Estimates for ideal, clean interfaces

At the ML-r2SCAN+rVV10 level, Sr2TiO4 (001)/ZrOS (110) shows a work of separation of 1.02 J/m². At the ML-r2SCAN+rVV10 level, Fddd RuAl2(001) on P42/mnm SnO2(100) shows a work of separation of 2.65 J/m². According to ML-r2SCAN+rVV10, Pd (110)/LiI (100) (remark: this method failed a lab check: work of separation) has a work of separation of 1.07 J/m². According to ML-r2SCAN+rVV10, SrSiO3 (11-1)/Sr2PdO3 (001) has a work of separation of 0.44 J/m². At the ML-r2SCAN+rVV10 level, RbF (100)/SnTe (100) shows a work of separation of 0.25 J/m². At the ML-r2SCAN+rVV10 level, AuSn (0001)/V2AlC (0001) shows a work of separation of 3.24 J/m². According to ML-r2SCAN+rVV10, R-3m NaScO2(10-14) on Fm-3m KH(100) has a work of separation of 0.39 J/m². At the ML-r2SCAN+rVV10 level, Cu (001) on top of CaMoO4 (001) (scheelite type) (remark: this method failed a lab check: a work of adhesion's change between two substrates) shows a work of separation of 0.7 J/m².